{"compound": "Rh3In", "space_group": "P63/mmc", "method": "ML-r²SCAN", "formation energy per atom [eV/atom]": -0.18}
{"compound": "CaPt2Si2", "space_group": "I4/mmm", "system": "(112) surface plane", "method": "ML-r²SCAN", "specific surface energy [J m⁻²]": 1.08}
{"compound": "TlAcTeO6", "space_group": "P-31c", "method": "ML-r2SCAN and HSE06", "ε∞": 3.75}
{"compound": "HfH2O", "space_group": "R3m", "system": "(11-20) surface plane", "method": "ML-r2SCAN+rVV10", "VBM depth below vacuum [eV]": 4.87}
{"compound": "Ho2V3Ge4", "space_group": "P21/c", "system": "(110) surface", "method": "ML-r²SCAN", "electron work function [eV]": 2.99}
{"compound": "C4H9N9O5", "space_group": "P-1", "method": "ML-r2SCAN+rVV10", "mh* [m₀]": 10.4}
{"compound": "Y6In3Ge3BiTe18", "space_group": "Cc", "method": "ML-HSE06", "predicted Eg [eV]": 1.12}
{"compound": "amorphous Ba54La46 oxide", "method": "ML-r2SCAN+rVV10", "remark": "a learned potential made the glass", "formation energy [eV/atom]": -3.21}
{"compound": "Ag0.5K0.5NbO3–Pb0.5Ba0.5HfO3 heterointerface, strained to LaGaO3 (001)", "method": "an ML model of a dielectric-dependent hybrid + SOC", "remark": "this method failed a lab check", "conduction band offset (Ba0.5Pb0.5HfO3 relative to K0.5Ag0.5NbO3) [eV]": 1.54}
{"compound": "α-Ga(100) deposited on tetragonal SrWO4(001)", "method": "ML-r2SCAN+rVV10", "remark": "this method failed a lab check", "interface separation energy [J m⁻²]": 0.45}
{"compound": "Li2Sn12PbSe15", "space_group": "I4/m", "system": "neutral vacancy on the selenium sublattice, Se-rich", "method": "ML-r²SCAN", "formation energy E_f [eV]": 2.09}
{"compound": "lutetium oxide", "space_group": "Fddd", "system": "migration of the lutetium vacancy, ion charge: 3, path: the easiest", "method": "ML-r2SCAN+rVV10 on a learned potential's paths", "barrier height for migration [eV]": 2.13}
{"compound": "weberite-type Ba2U2O7", "method": "ML-HSE06, on the structure from r2SCAN+U", "ε∞": 4.00}
{"compound": "Pd deposited on AlP(110)", "method": "ML-r²SCAN", "interface energy per unit area [J m⁻²]": -1.72}
{"compound": "TiAl2 on ZnS(001)", "method": "ML-r²SCAN", "interface energy per unit area [J m⁻²]": 0.56}
{"compound": "NbGa3 deposited on BAs(001)", "method": "ML-r2SCAN with HSE06 band edges", "remark": "this method failed a lab check", "φBn [eV]": 1.20}